Surrogate-model predictions for materials that may not exist (not calculations):

Ca3Nb3Co3Si3Ru in Cm / ML-r²SCAN / phonon-limited resistivity at 300 K: 90 μΩ cm
Ba2Sc2Se5(01-1) slab in P-1 / ML-RPBE / adsorption energy of N by RPBE: 1.62 eV